Rough figures, taken from calculations and perturbed at random

Compound	System	Method	Remark	Pair binding energy (La_Hf(+1) + Zr_Hf(0) → La_Hf–Zr_Hf(+1)) [eV]
polar orthorhombic HfO2	La on Hf's site next to Zr on Hf's site	approximate HSE06	the host may rearrange around La_Hf–Zr_Hf(+1); the host may rearrange around La_Hf(+1)	0.29